# Surrogate-model predictions for materials that may not exist (not first-principles results)

Calculations on non-crystalline tungsten zinc germanium tin oxide (Zn/(W+Zn+Ge+Sn) = 0.25, Ge/(W+Zn+Ge+Sn) = 0.22, Sn/(W+Zn+Ge+Sn) = 0.1) with ML-r2SCAN+rVV10 (remark: a learned potential made the glass) yield an elastic modulus of 51.0 GPa.